Crystal	Symmetry	Theory	Remark	Result
chlorapatite (Ca5(PO4)3Cl)	P6_3/m	ML-r2SCAN meta-GGA	without LO-TO splitting	top zone-centre optical mode 1127 cm⁻¹
MgAl2ZnS5	C222	ML-r2SCAN+rVV10	-	isotropic average of the lattice thermal conductivity tensor at 300 K without isotopic disorder (phonon Boltzmann equation, r2SCAN meta-GGA) 11.9 W m-1 K-1